Estimates for ideal, clean interfaces

We ran ML-estimated r²SCAN+rVV10 on the orthorhombic bismuth indate (010)/orthorhombic chromium sulfide bromide (001) interface and found that its work of separation is 0.3 J/m².
We ran ML-estimated r²SCAN+rVV10 on the rhombohedral MgPdF$_{6}$(01$\bar{1}$2)/trigonal titanium disulfide (0001) interface and found that its work of separation is 0.3 J/m².
When the orthorhombic sodium pentasulfide (110)/cubic barium zirconate (110) interface is calculated with ML-estimated r²SCAN+rVV10, the work of separation is 0.7 J/m².
When the tetragonal rubidium tetrafluoroaluminate (100)/rhombohedral boron subarsenide (01$\bar{1}$2) interface is calculated with ML-estimated r²SCAN+rVV10, the work of separation is 0.9 J/m².
We ran ML-estimated r²SCAN+rVV10 on Pm-3m RuAl(110) on Fm-3m DyH2(110) and found that its work of separation is 2.4 J/m².
When the β-Mo$_{2}$N(101)/tetragonal Ti$_{4}$O$_{5}$(101) interface is calculated with ML-estimated r²SCAN+rVV10, the work of separation is 4.2 J/m².
We ran ML-estimated r²SCAN+rVV10 on zinc(0001) in contact with N-ended Ti$_{3}$AlN(001) (antiperovskite type) (remark: this method has passed no lab check, and failed one on pairs that react) and found that its work of separation is 1.9 J/m².
We ran ML-estimated r²SCAN+rVV10 on the tetragonal tetrapalladium sulfide (001)/cubic ScPd$_{3}$(110) interface and found that its work of separation is 3.7 J/m².
We ran ML-estimated r²SCAN+rVV10 on Pm-3m VRh3(111) on P-31c Ti6O(10-10) and found that its work of separation is 4.8 J/m².
We ran ML-estimated r²SCAN+rVV10 on P21/m Nb2Se3(10-1) on P-3m1 PtTe2(0001) and found that its work of separation is 0.4 J/m².
We ran ML-estimated r²SCAN+rVV10 on the rutile iridium oxide (100)/hexagonal ruthenium(10$\bar{1}$0) interface and found that its work of separation is 3.4 J/m².
When the monoclinic Ni$_{3}$Sn$_{4}$(001)/rhombohedral PdCoO$_{2}$(01$\bar{1}$2) interface is calculated with ML-estimated r²SCAN+rVV10, the work of separation is 1.8 J/m².
We ran ML-estimated r²SCAN+rVV10 on Ni(001) on WO3(−101) (monoclinic tungsten trioxide structure) (remark: this method failed a lab check: a work of adhesion's change between two substrates) and found that its work of separation is 1.2 J/m².
We ran ML-estimated r²SCAN+rVV10 on strontium(111) in contact with boron nitride (110) (zinc blende structure) (remark: this method failed its lab check) and found that its work of separation is 1.4 J/m².
We ran ML-estimated r²SCAN+rVV10 on the bcc niobium(110)/CrB-type tantalum monoboride (111) interface and found that its work of separation is 4.8 J/m².
We ran ML-estimated r²SCAN+rVV10 on the cubic vanadium dihydride (110)/orthorhombic silicon diselenide (110) interface (remark: this method failed a lab check: work of separation) and found that its work of separation is 0.6 J/m².
We ran ML-estimated r²SCAN+rVV10 on the fcc platinum(100)/orthorhombic Sr$_{2}$PdO$_{3}$(001) interface (remark: this method failed a lab check: work of separation) and found that its work of separation is 1.2 J/m².
When cerium(111) in contact with hafnium disilicide (101) (C49 type) is calculated with ML-estimated r²SCAN+rVV10 (remark: this method has passed no lab check, and failed one on pairs that react), the work of separation is 2.9 J/m².
When the hexagonal cobalt(10$\bar{1}$1)/orthorhombic ruthenium diphosphide (010) interface is calculated with ML-estimated r²SCAN+rVV10 (remark: this method failed a lab check: work of separation), the work of separation is 3.5 J/m².
We ran ML-estimated r²SCAN+rVV10 on titanium aluminide (101) in contact with zirconium silicate (100) (zircon type) (remark: this method failed a lab check: a work of adhesion's change between two substrates) and found that its work of separation is 1.3 J/m².
When Fm-3m SrS(100) on R-3m Ca2PI(10-14) is calculated with ML-estimated r²SCAN+rVV10, the work of separation is 1 J/m².
When the orthorhombic palladium tetrafluoride (010)/tetragonal zinc cyanamide (100) interface is calculated with ML-estimated r²SCAN+rVV10, the work of separation is 1.1 J/m².
When the rhombohedral LiPb(01$\bar{1}$2)/hexagonal zinc oxide (11$\bar{2}$0) interface is calculated with ML-estimated r²SCAN+rVV10 (remark: this method failed a lab check: work of separation), the work of separation is 1 J/m².
We ran ML-estimated r²SCAN+rVV10 on tungsten(110) in contact with zinc fluoride (110) (rutile type) (remark: this method failed a lab check: a work of adhesion's change between two substrates) and found that its work of separation is 0.9 J/m².